# Surrogate-model predictions

- Au$_5$Ag$_4$Mg in P4/mmm: ML-DFT-r2SCAN unscreened plasma frequency 7.79 eV